Crystal & Space group & Functional & Predicted band gap [eV] \\
\hline
Sr$_{2}$Pd$_{4}$Bi$_{3}$Sb & P$\bar{4}$m2 & ML-HSE & 0.00 \\
Rb$_{6}$Os$_{3}$Au$_{5}$O$_{10}$ & P$\bar{4}$ & ML-HSE & 1.01 \\
Rb$_{2}$HfF$_{6}$ & Immm & ML-HSE & 9.03 \\
C$_{24}$H$_{16}$Cu$_{2}$FeBr$_{4}$N$_{8}$ & P$\bar{1}$ & ML-HSE & 2.51 \\
SrGa$_{2}$Sb$_{2}$O$_{7}$ & R32 & an ML model of an optimally tuned hybrid with spin-orbit coupling & 5.37 \\
TlNbO2F2 & Pc & ML-HSE & 4.07 \\
LiScCu$_{3}$BiS$_{5}$ & P$\bar{1}$ & ML-HSE & 1.76 \\
C$_{2}$H$_{4}$Si$_{8}$O$_{2}$Mg & Cc & ML-HSE & 2.64 \\